Values estimated by a neural network for known or invented materials (not simulated directly).

When Cmcm NaAlF4(010) on Cmce In(111) is calculated with ML-r2SCAN+rVV10 (remark: this method failed a lab check), the ideal work of separation is 0.3 J/m^2.

We ran ML-r2SCAN+rVV10 with HSE06 band edges on 1L zirconium trisulfide/titanium diselenide (remark: this method failed a lab check) and found that its Schottky barrier to the conduction band is 0.8 eV.

We ran ML-r2SCAN on the (100) surface of Be2Ge9Se20 (space group I-42m) and found that its valence band maximum below the vacuum level is 5.8 eV.

When the wurtz-stannite copper zinc silicon sulfide (010)/tetragonal niobium dioxide (100) heterojunction is calculated with ML-r2SCAN+rVV10 with HSE06 band edges, the hole barrier from Cu₂ZnSiS₄ into NbO₂ is -0.3 eV.

We ran ML-r2SCAN+rVV10 on tetragonal zirconia(101) covered by tantalum nitride (101̄1) [P6̄2m] (remark: this method failed a lab check) and found that its ideal work of separation is 2.2 J/m^2.

When glassy Ge₉S₂₈Te₆₃ is calculated with ML-r2SCAN with HSE06's shift (remark: a learned potential made the glass; this method failed a lab check), the predicted optical gap E_opt from Tauc extrapolation is 0.7 eV.

When PdRu₂ScC (space group Cmcm, No. 63) is calculated with ML-r2SCAN, the plasma frequency is 3.7 eV.

We ran ML-r2SCAN on Ca3Ga5Cu3Pd4Rh2 (space group P4mm) and found that its ΔH_f is -0.6 eV atom⁻¹.

When yttrium monoselenide on an AlGaAs₂(001) substrate is calculated with ML-r2SCAN with HSE06 band edges (remark: this method failed a lab check), the Schottky barrier to the conduction band is 1.1 eV.

We ran ML-HSE06 on Sr₈AsN₃Cl₄ (space group R3̄m, No. 166) and found that its predicted VBM–CBM gap is 2.3 eV.

We ran ML-r2SCAN+rVV10 on C₆H₁₈CoHgAs₄Se₅Sb₂ (space group P1̄, No. 2) and found that its electron effective mass is 2.6 m_0.

When Cu₃Tl₈Sc₃CaO₈ (space group C2/m, No. 12) is calculated with ML-PBEsol, the B_0 is 45 GPa.

We ran ML-r2SCAN on Ga₄RaO₇ (space group Pnma, No. 62) and found that its hole effective mass m_h* is 7 m_0.

We ran ML-RPBE on TlNiTi(112̄1) surface (space group P6̄2m, No. 189) and found that its E_ad of N using RPBE is -1.5 eV.

When Ru as a dilute alloying solute in tantalum metal (Ta) (space group Im3̄m, No. 229) is calculated with ML-r2SCAN, the enthalpy of solution from the pure element is -1.3 eV.

We ran ML-r2SCAN on cubic aluminium antimonide(100) surface and found that its surface energy σ is 0.9 J/m^2.